According to ML-r2SCAN+rVV10 with HSE06 band edges, Br on the Se site (BrSe) in orthorhombic Bi<sub>3</sub>GaSe<sub>6</sub> (Cmc2<sub>1</sub>) (growth conditions most conducive to defect formation) (remark: further charges may be stable) has a defect formation enthalpy with the Fermi energy at midgap of 0.06 eV. At the ML-r2SCAN meta-GGA level, a neutral Si vacancy in Zr12Co2Si3Ni6Ge9 (P1) (Si-rich) shows an E<sub>form</sub> of 3.63 eV. According to ML-r2SCAN with HSE06 band edges, an In interstitial (In<sub>i</sub>) in orthorhombic In<sub>2</sub>Mo<sub>3</sub>O<sub>12</sub> (remark: further charges may be stable) has a trap level E<sub>t</sub> − E<sub>v</sub> (+/0) of 4.44 eV. According to ML-r2SCAN+rVV10, the chromium(100)/indium monoselenide monolayer junction has a work of adhesion W<sub>adh</sub> for rigid separation of 5.02 J/m². According to ML-r2SCAN meta-GGA, largely disordered HfPb on amorphous HfO2 with 7 O/nm² between them (remark: a learned potential made the glass; this method failed a lab check) has an effective work function of 3.93 eV. At the ML model of a dielectric-dependent hybrid+SOC level, the interface of sodium niobate with LaLu<sub>0.5</sub>In<sub>0.5</sub>O<sub>3</sub> on SrSnO<sub>3</sub>(001) (remark: this method failed a lab check) shows a conduction band offset ΔE<sub>c</sub> (positive if lower in the first layer) of 3.11 eV. At the ML-r2SCAN meta-GGA level, orthorhombic Ca<sub>2</sub>Cu<sub>3</sub>O<sub>5</sub> (Cmmm) (remark: without LO-TO splitting) shows a highest phonon wavenumber at q = 0 (without LO–TO splitting) of 629 cm-1. At the ML-r2SCAN meta-GGA level, rhombohedral Sc<sub>3</sub>TiO<sub>2</sub>N<sub>2</sub> (R-3m) shows an estimated E<sub>gap</sub> of 0.00 eV. At the ML-r2SCAN meta-GGA level, hexagonal Na<sub>3</sub>Nb<sub>2</sub>Si<sub>3</sub> (P6<sub>3</sub>/mcm) shows an estimated E<sub>gap</sub> of 0.00 eV. According to ML-r2SCAN+rVV10, Si<sub>91</sub>H<sub>9</sub> glass (mass density 2.196 g cm⁻³) (remark: a learned potential made the glass) has a Young's modulus E of 103 GPa. At the ML-r2SCAN with HSE06 band edges level, Te on the I site (TeI) in trigonal La<sub>2</sub>PH<sub>2</sub>I (P-3m1) (growth conditions most conducive to defect formation) (remark: further charges may be stable) shows a defect formation enthalpy with the Fermi energy at midgap of 0.79 eV. According to ML-r2SCAN meta-GGA, the (20-1) surface of monoclinic Sr<sub>2</sub>Ca<sub>3</sub>LaCu<sub>2</sub>Zn<sub>4</sub>Ga<sub>6</sub> (C2/m) has a specific surface energy of 0.76 J/m².